Learned estimates of DFT results

[ML-r2SCAN+rVV10 with HSE06 band edges] Al3Sc(111) on SrO-ended SrTiO3(001) (cubic perovskite structure): electron barrier = 0.16 eV
[ML-r2SCAN+rVV10 with HSE06 band edges] V(110) on a Sr-terminated SrHfO3(010) substrate: electron barrier = 1.26 eV
[ML-r2SCAN+rVV10 with HSE06 band edges] CoAl(110) on a La-terminated La2SiO5(010) substrate: electron barrier = 2.35 eV
[ML-r2SCAN+rVV10 with HSE06 band edges] Tl(0001) on a NaTaO3(120) substrate: electron barrier = -0.12 eV
[ML-r2SCAN+rVV10 with HSE06 band edges] Pb(001) on a Si2N2O(110) substrate: electron barrier = 4.21 eV
[ML-r2SCAN+rVV10 with HSE06 band edges] Y(0001) on a SnO2(100) substrate: electron barrier = -0.52 eV
[ML-r2SCAN+rVV10 with HSE06 band edges] CuPd(110) on a baddeleyite-type HfO2(001) substrate: electron barrier = 2.03 eV
[ML-r2SCAN+rVV10 with HSE06 band edges] Ti(0001) on Li3PO4(110) (lithiophosphate structure): electron barrier = 3.23 eV
[ML-r2SCAN+rVV10 with HSE06 band edges] Ir(111) on ZnTiO3(0001) (ilmenite structure): electron barrier = 2.64 eV
[ML-r2SCAN+rVV10 with HSE06 band edges] Pb(111) on a LaOCl(001) substrate: electron barrier = 1.47 eV
[ML-r2SCAN+rVV10 with HSE06 band edges] Pt(111) on a diamond-type C(111) substrate: electron barrier = 3.94 eV
[ML-r2SCAN+rVV10 with HSE06 band edges] Fe(110) on a BaO-terminated BaZrO3(001) substrate: electron barrier = 1.06 eV